Surrogate-model predictions

1. cubic AlP (110) on a rhombohedral CsICl2 (01-12) substrate: ML-estimated r2SCAN+rVV10 work of separation 0.85 J m⁻²